At the ML-HSE06 level, VOCl₃ (P2₁/c, monoclinic) shows an estimated band gap of 3.5 eV. According to ML-PBEsol, Li₃Al₂₈TlN₂₄O₈ (P1, triclinic) (remark: without LO-TO splitting) has a highest zone-center phonon frequency of 887 cm⁻¹. At the ML-r2SCAN level, a-Ta₂O₅–La₂O₃–HfO₂–Al₂O₃ (32.8 mol% Ta₂O₅, 28.6 mol% La₂O₃, 31.9 mol% HfO₂, 6.7 mol% Al₂O₃) (remark: a learned potential made the glass) shows a static dielectric constant of 20. According to ML-HSE06, Sr₂₃HgTi₈O₄₀ (P2, monoclinic) has an estimated band gap of 3.7 eV. At the ML-r2SCAN level, Y₅B₃Pd₁₀ (I2₁3, cubic) shows an estimated band gap of 0.0 eV. According to ML-HSE06, the K₄La₁₁InTe₁₁O₉ (011) surface (P1, triclinic) (from the bulk band edges) has an ionization potential of 4.5 eV. At the ML-r2SCANh level, Ca₁₅Cu₆As₄O₁₆ (Ima2, orthorhombic) shows a formation energy of -2.3 eV per atom. At the ML-HSE06 with spin–orbit coupling level, a gallium antimonide/Zn₀.₃₇₅Cd₀.₆₂₅Se heterostructure on InAs(001) (remark: this method failed a lab check) shows an electron barrier from the first layer into the second of -0.5 eV. At the ML-r2SCAN+rVV10 level, Fm-3m KCl(110) on P-3m1 HfS2(0001) (remark: this method failed a lab check) shows a work of separation of 0.2 J/m². At the ML-PBEsol with spin–orbit coupling level, LaAuGa (P6̄2m, hexagonal) shows a resistivity at 300 K of 70 μΩ cm. At the ML-r2SCAN level, the (211) surface of Hf2CrB2 (P4/mbm) shows an adsorption energy of CO by r2SCAN of -3.0 eV. According to ML-r2SCAN+rVV10, RbGdCdS3 (Cmcm) (remark: without LO-TO splitting) has a highest zone-center phonon frequency of 312 cm⁻¹. At the ML-HSE06 level, the NaCdF₃ (100) surface (Pm3̄m, cubic) (from the bulk band edges) shows an ionization potential of 8.0 eV. According to ML-HSE06 with spin–orbit coupling, a Si₀.₁₂₅Ge₀.₈₇₅/cadmium sulfide heterostructure on GaAs(110) (remark: this method failed a lab check) has a hole barrier from the first layer into the second of 1.8 eV. At the ML-PBEsol level, Ga₁₁Co₁₀Ni₂Rh₂ (I4/mmm, tetragonal) shows a formation energy of -0.4 eV per atom. According to an ML model of the study of a defect (r2SCAN+rVV10, against HSE06's band edges), a substitutional Sn impurity at the Sb site in ordered In₀.₈₇₅Al₀.₁₂₅Sb (F4̄3m, cubic) (remark: further charges may be stable) has a defect's formation energy in mid-gap, under the growth that favours it of 0.3 eV. According to ML-r2SCAN+rVV10 with HSE06 band edges, cubic beryllium selenide (110) covered by polar orthorhombic zirconia(110) has a valence offset (film less substrate) of -3.1 eV. At the ML-r2SCAN with hybrid band edges level, a-Al₀.₇Mg₀.₃O₁.₃₅ on a gallium nitride substrate (remark: a learned potential made the glass; this method failed a lab check) shows an electron barrier of 2.2 eV. According to ML-r2SCAN+rVV10, Sb(0001) on TiB(210) (FeB structure) (remark: this method failed a lab check) has a work of separation of 1.5 J/m². At the ML-r2SCAN level, Cr2GaAs (R-3m) shows a shear modulus of 48 GPa. According to ML-r2SCAN+U and HSE06, CsTi2F7 (P2/m) has a static dielectric constant of 9. According to ML-r2SCAN with hybrid band edges, a-Y₂O₃ on a 3C-SiC substrate (remark: a learned potential made the glass; this method failed a lab check) has an electron barrier of 2.6 eV. According to ML-r2SCAN, a-GeO₂–Y₂O₃–Ta₂O₅ (78.8 mol% GeO₂, 18.8 mol% Y₂O₃, 2.4 mol% Ta₂O₅) (remark: a learned potential made the glass) has a formation energy of -2.6 eV/atom. According to ML-r2SCAN, a-Si28.5Ti3.8Y2.4O59.4N5.9 (remark: a learned potential made the glass) has a formation energy of -2.8 eV/atom. At the ML-r2SCAN+U level, Ca3SnO2(BO3)2 (C2/m) (at 300 K) shows an isotopically pure lattice thermal conductivity of 4 W/(m K). At the ML-r2SCAN+U and HSE06 level, Ba₂LaPu₂O₈ (P2₁/c, monoclinic) shows a static dielectric constant of 23. At the ML-r2SCAN level, a Sb₃Fe/a-HfO₂ gate stack (remark: a learned potential made the glass; this method failed a lab check) shows an effective work function of 4.7 eV. At the ML-r2SCAN level, La₂Th₃Ge₅ (R3̄m, rhombohedral) shows a formation energy of -0.9 eV per atom. At the ML-r2SCAN+rVV10 level, CuCl(OH) (2L) (remark: this method failed a lab check) shows a work of separation of 0.45 J/m². According to an ML model of the study of adsorption in HSE06 (starting from r2SCAN's structures), the Y₃Pt (010) surface (Pnma, orthorhombic) has an adsorption energy of H by HSE06 of -1.2 eV. According to ML-r2SCAN, C₁₂H₁₄N₂O₅ (P1̄, triclinic) has a hole mass of 11 m_e. According to ML-r2SCAN, Be2TaN3 (Cmc21) has a hole mass of 1.1 m_e.